# A fitted model's guesses for real and hypothetical materials (not simulated directly)

According to an ML model of a dielectric-dependent hybrid + SOC, K0.5Na0.5TaO3/YSc0.5In0.5O3, strained to NaNbO3 (001) (remark: this method failed a lab check) has an electron barrier from the first layer into the second of 2.8 eV. At the ML model of a dielectric-dependent hybrid + SOC level, La0.5Y0.5ScO3/SrTiO3, strained to SrTiO3 (001) (remark: this method failed a lab check) shows an electron barrier from the first layer into the second of -2.7 eV. At the ML model of a dielectric-dependent hybrid + SOC level, PbTiO3/Ba0.5Ca0.5Hf0.5Ti0.5O3 on LaAl0.5Ga0.5O3(001) (remark: this method failed a lab check) shows an electron barrier from the first layer into the second of 0.8 eV. At the ML model of a dielectric-dependent hybrid + SOC level, BaSnO3/BiInO3 on Ba0.5Pb0.5TiO3(001) (remark: this method failed a lab check) shows an electron barrier from the first layer into the second of 1.5 eV. According to an ML model of a dielectric-dependent hybrid + SOC, SrSn0.25Ti0.75O3/NaSbO3, strained to AgTaO3 (001) (remark: this method failed a lab check) has an electron barrier from the first layer into the second of -1.4 eV. According to an ML model of a dielectric-dependent hybrid + SOC, SrHfO3/CaSnO3 on KNbO3(001) (remark: this method failed a lab check) has an electron barrier from the first layer into the second of -1.8 eV. At the ML model of a dielectric-dependent hybrid + SOC level, β-AlIn0.5Ga0.5O3/β-Al0.5Ga1.5O3, strained to β-Ga2O3 (010) (remark: this method failed a lab check) shows an electron barrier from the first layer into the second of 0.4 eV. At the ML model of a dielectric-dependent hybrid + SOC level, KNbO3/NaTaO3, strained to LaInO3 (001) (remark: this method failed a lab check) shows an electron barrier from the first layer into the second of 0.9 eV. At the ML model of a dielectric-dependent hybrid + SOC level, β-Al1.25Sc0.25Ga0.5O3/β-Ga2O3, strained to β-Ga2O3 (010) (remark: this method failed a lab check) shows an electron barrier from the first layer into the second of -1.5 eV. According to an ML model of a dielectric-dependent hybrid + SOC, LaScO3/Sr0.5Pb0.5SnO3, strained to BiScO3 (001) (remark: this method failed a lab check) has an electron barrier from the first layer into the second of -2.5 eV. At the ML model of a dielectric-dependent hybrid + SOC level, β-In0.5Ga1.5O3/β-In0.25Ga1.75O3, strained to β-Al0.75Ga1.25O3 (001) (remark: this method failed a lab check) shows an electron barrier from the first layer into the second of 0.2 eV. At the ML model of a dielectric-dependent hybrid + SOC level, BiGaO3/SrZrO3, strained to Ca0.5Pb0.5HfO3 (001) (remark: this method failed a lab check) shows an electron barrier from the first layer into the second of 1.6 eV.